# Surrogate-model predictions for materials that may not exist (not calculations)

At the ML-HSE06 hybrid DFT level, the (10-14) facet of RbNbO₃ (rubidium niobate) (R-3) (from the bulk band edges) shows an ionization energy of 7.0 eV.
According to ML-r2SCAN meta-GGA, the (310) facet of Zn₂Cd₄Te₃SeS₂ (C2/c) has an ionization energy of 5.7 eV.
According to ML-HSE06 hybrid DFT, Si₀.₃₂Se₀.₆₈ glass (remark: a learned potential made the glass) has an estimated gap without tail states of 3.0 eV.
At the ML-r²SCAN+U level, Rb2InWF6 (Fm-3m) shows a hole mass of 6 m_e.
At the ML-r2SCAN meta-GGA level, HfZrAlBaOxNy glass (Hf:Zr:Al:Ba = 45:39:11:5, O:N = 72:28) (remark: a learned potential made the glass) shows a static dielectric constant of 22.
At the ML-r²SCAN+rVV10 with HSE06 band edges level, CuAu(101)/ZrO2-terminated cubic perovskite-type BaZrO₃(001) shows an electron barrier of 2.0 eV.
At the ML-HSE06 hybrid DFT level, Ba7Al2Se9 (P312) shows an electronic permittivity of 4.9.
According to ML-r²SCAN with HSE06 band edges, a ScCu₂Ga contact to Ga₂AsP(001) (remark: this method failed a lab check) has an electron barrier of 0.7 eV.
According to ML-r²SCAN+rVV10, non-crystalline Ti₀.₅₄Ga₀.₄₆ (remark: a learned potential made the glass) has a formation energy of -0.3 eV/atom.
According to ML-r²SCAN+rVV10, Cs₂AuH₂ (P1) has a hole mass of 1.4 m_e.
According to ML-r²SCAN+rVV10, Hf₀.₅₆La₀.₂₁Sr₀.₁₆Si₀.₀₇O₁.₇₃₅ glass (remark: a learned potential made the glass) has a formation energy of -3.6 eV/atom.
At the ML-r2SCAN meta-GGA level, Y3AgO6 (P-1) (at 300 K) shows an isotopically pure lattice thermal conductivity of 8 W/(m K).
According to ML-r2SCAN meta-GGA, the amorphous SiO₂/HfO₂ interface modified by an oxide layer of 50 at.% Dy and 50 at.% Tm on a cation basis (remark: a learned potential made the glass; this method failed a lab check; the HfO2 is largely crystalline) has a threshold shift of -0.32 V.
At the ML-r2SCAN meta-GGA level, BaSr₃CaMg₃O₈ (Pmc2₁) shows a mean lattice thermal conductivity with one isotope of each element at 300 K by the Boltzmann equation in r2SCAN of 4 W/(m K).
According to ML-r²SCAN+rVV10, Ta₀.₇₇Si₀.₁₂Mg₀.₁₁O₂.₂₇₅ glass (remark: a learned potential made the glass) has a density of 6.7 g/cm³.
At the ML-r2SCAN meta-GGA level, the Eu_Mg + Mg_Eu antisite pair in EuMgSi (Pnma) (charge: 0) shows an energy to exchange two nearby atoms of 1.4 eV.
According to ML-r2SCAN meta-GGA, Al₀.₈₆Si₀.₁Ti₀.₀₄O₁.₅₇ glass (remark: a learned potential made the glass) has a formation energy of -3.1 eV/atom.
At the ML-r²SCAN+rVV10 level, a P4/mmm TiAlN₂(001) [rock salt (100)]/I4/mmm MoSi₂(001) stack (remark: this method failed a lab check) shows a work of separation of 2.7 J/m².
According to ML-r²SCAN+rVV10, amorphous Ti61Nb32Al7 oxynitride with 50% N (remark: a learned potential made the glass) has a formation energy of -2.2 eV/atom.
According to ML-r2SCAN meta-GGA, a ScB₁₂ contact to H-terminated diamond(001) has an interface energy of 2.6 J/m².
At the ML-HSE06 hybrid DFT level, an O interstitial in RbSr₂(HPO₄)(PO₄) (P-1) (remark: further charges may be stable) shows a transition level above valence band (+1/0) of 1.2 eV.
According to ML-r2SCAN meta-GGA, Ga₃Zr (P4/nmm) has a plasma frequency of 5.5 eV.
According to ML-r2SCAN meta-GGA, the (110) facet of Sc₂ZrAs₃ (I4/mmm) has a work function of 3.7 eV.
According to ML-RPBE, the (110) facet of Y₅ZrZn₆ (Cmmm) has an adsorption energy of O by RPBE of -2.6 eV.
According to ML-r2SCAN meta-GGA, the In_Ir + Ir_In antisite pair in Ir₅In₂ (C2/m) (charge: 0) has an energy to exchange two nearby atoms of 1.1 eV.
According to ML-r²SCAN+rVV10, a neutral vacancy on the Te sublattice in HgCaTe₂ (P-4m2) (Te-rich growth conditions) has a defect formation energy of 1.9 eV.
At the ML-r²SCAN+rVV10 with HSE06 band edges level, the P2₁/c LaVO₄(001)/Imma SiB₃(100) heterointerface, fit 2 shows a valence offset (film less substrate) of -3.1 eV.
According to ML-HSE06 hybrid DFT, NaCuUTe3 (Cmcm) has an estimated band gap of 1.4 eV.
According to ML-HSE06 + spin-orbit coupling, In0.625Ga0.375As/Zn0.3125Cd0.125Mg0.5625S0.375Se0.625 on GaAs(001) (remark: this method failed a lab check) has an electron barrier from the first layer into the second of 0.7 eV.
According to ML-r2SCAN meta-GGA, a ScPt₃ contact to Si(111) has an interface energy of -0.1 J/m².
According to ML-r²SCAN+rVV10, P63/mmc Ti3Al(0001) on Fm-3m TiN(100) (remark: this method failed a lab check) has a work of separation of 3.0 J/m².
According to ML-r2SCAN meta-GGA, the amorphous SiO₂/HfO₂ interface modified by an oxide layer of 75 at.% Po and 25 at.% Al on a cation basis (remark: a learned potential made the glass; this method failed a lab check; the HfO2 is largely crystalline) has a threshold shift of -0.75 V.